Surrogate-model predictions for materials that may not exist

Calculations on Sr2MnTiO6 (space group P21/c) with ML-r²SCAN+U yield a largest gap in the vibrational density of states (VDOS) of 120 cm^-1.
Calculations on CaFe2As2P6O24 (space group R-3, No. 148) with ML-r²SCAN+U yield a largest gap in the vibrational density of states (VDOS) of 212 cm^-1.